Rough figures, taken from calculations and perturbed at random.

The binding energy E_b (neutral pair from neutral constituents, positive = bound) obtained with approximate HSE for a defect pair of a boron dopant on a silicon site and a carbon-on-silicon antisite defect (BSi–CSi) in 3C-carborundum (F4̄3m) is about 0.68 eV.
The approximate HSE prediction for the (−1/−2) CTL above the VBM of a defect pair of a molybdenum dopant on a tungsten site and a tungsten monovacancy (MoW–VW) in tungstenite (tungsten(IV) sulfide) (P6₃/mmc) is about 0.76 eV.
For the binding energy E_b (neutral pair from neutral constituents, positive = bound) for a defect pair of a hafnium dopant on an aluminum site and a scandium dopant on an aluminum site (HfAl–ScAl) in wurtzite aluminium nitride (P6₃mc), the approximate HSE value is 0.32 eV.
The work per unit area to separate the interface without relaxation that approximate r²SCAN assigns to NbPt on amorphous HfO2 (remark: a learned potential made the glass) is 2.57 J m⁻².
As for a defect pair of a nitrogen dopant on an oxygen site and an aluminum monovacancy (NO–VAl) in θ-aluminium oxide (remark: N_O–v_Al(-3) may not be converged; N_O–v_Al can rearrange into a lower defect; v_Al(-3) may not be converged), the binding energy E_b ((N(O)-V(Al))⁻³ formed from N(O)⁰ + V(Al)⁻³, positive = bound) with approximate r²SCAN comes out at -0.17 eV.
At the approximate HSE06+SOC level, the band offset CBM(second layer) − CBM(first layer) for the GaN/In₀.₁₈₇₅Ga₀.₈₁₂₅N heterojunction, (0001) orientation, at the in-plane lattice constant of GaN is -0.73 eV.
In approximate r²SCAN, the work per unit area to separate the interface without relaxation associated with a crystalline NbZrC₂ electrode on amorphous ZrO₂, interfacial oxygen 4.5 nm⁻² (remark: a learned potential made the glass) is 3.56 J m⁻².
